YZn11Pt (space group C2/m) by ML-r²SCAN -> reflectivity (450 nm) 59.8 %
Sr8Si3SnGe4Bi4 (space group P3m1, trigonal) by ML-r²SCAN+rVV10 -> spectral width of the indefinite-permittivity range 0.004 eV